Rough figures, taken from calculations and perturbed at random

rutile TiO2, Ga on the Ti sublattice adjacent to Ga at a site normally held by Ti by approximate HSE06 (remark: sensitive to the host's soft mode; Ga_Ti–Ga_Ti can rearrange into a lower defect) → energy gain upon Ga_Ti(0) + Ga_Ti(0) → Ga_Ti–Ga_Ti(0) 0.45 eV
wurtzite GaN (P63mc), complex of a single Si atom replacing Ga and Si substituting for Ga at nearest-neighbour separation by approximate HSE06 → binding energy (positive if they attract) (Fermi level at mid-gap) -0.73 eV
monoclinic HfO2, C atom occupying an O site paired with a Nb atom occupying a Hf site by approximate HSE06 → position of the +4/+3 level above the VBM 2.42 eV
rutile SnO2, N substituting for O next to N occupying one O site by approximate HSE06 → binding energy for N_O(-1) + N_O(0) → N_O–N_O(-1) -0.17 eV